Machine-learning estimates, not calculations

According to ML-predicted HSE06 hybrid DFT, Re migration by the interstitial mechanism in SiC (F-43m) (3C, charge +2) has a migration barrier of 2.01 eV. At the ML-predicted r2SCAN meta-GGA level, migration of the Nb interstitial in hexagonal silicon nitride (P63/m) (β-phase, triply positive) shows a migration barrier of 0.87 eV. According to estimated HSE06 hybrid DFT, a Mn-on-Hf substitution complexed with an Y-on-Hf substitution (MnHf–YHf) in monoclinic ordered Hf0.5Zr0.5O2 (Pc) (long-range-ordered alloy) (remark: shallow levels aren't counted) has a (−/0) acceptor level above the valence band of 1.19 eV. At the ML-HSE06 hybrid DFT level, migration of the Zn interstitial in aluminum arsenide (net charge 0) shows a migration barrier of 0.88 eV. At the ML-HSE06 hybrid DFT level, an As-on-Ga substitution complexed with a Mn-on-Ga substitution (AsGa–MnGa) in gallium nitride shows an E_bind for n-type limit, EF = Ec (positive means attraction) of 0.29 eV. At the ML-predicted r2SCAN meta-GGA level, Co migration by the vacancy mechanism in Si (Fd-3m) (diamond-cubic, on Si's site, paired with a vacancy of Si, charge -1) shows a migration barrier of 1.42 eV. At the ML-predicted r2SCAN meta-GGA level, migration of the Al interstitial in indium phosphide (singly positive) shows a migration barrier of 1.2 eV. According to ML-estimated HSE06 hybrid DFT, a Sb-on-B substitution complexed with interstitial As (Sb_B–As_i) in cubic boron arsenide (F-43m) (remark: shallow levels aren't counted) has a (−/0) acceptor level above the valence band of 1.67 eV.